Properties predicted by machine learning (not calculations).

Compound, Symmetry, Theory, Remark, Result
glassy (Al2O3)0.389(La2O3)0.137(ZrO2)0.26(HfO2)0.214, -, ML-r²SCAN+rVV10, a learned potential made the glass, average distance between bonded atoms 2.08 Å
monoclinic RbCoBAs2O8(OH), P21/c, ML-r2SCAN, -, splitting between the lowest and second-lowest conduction bands 0.1 eV
monoclinic Lu8MoSi7O28, Cm, ML-r²SCAN0, -, calculated density 6.5 g/cm^3
YAl3Zn2, P6/mmm, ML-r2SCAN, -, plasmonic figure of merit −ε′/ε″ at 633 nm 0.2